Machine-learning estimates, not calculations

Formula	Theory	Remark	Work of separation [J/m²]
Al (100) [Fm3̄m]/BaWO₄ (101) [I4₁/a] interface	ML-r2SCAN+rVV10	this method failed a lab check: work of separation	0.53
CuAl₂ (110) [I4/mcm]/BiSe₂ (100) [C2/m] interface	ML-r2SCAN+rVV10	this method failed a lab check: work of separation	1.45
CoSn (101̄0) [P6/mmm]/SiO₂ (101) [I4̄2d] interface	ML-r2SCAN+rVV10	this method failed a lab check: work of separation	1.91
I41/amd MoB(001) on Im-3m Fe(100)	ML-r2SCAN+rVV10	-	4.91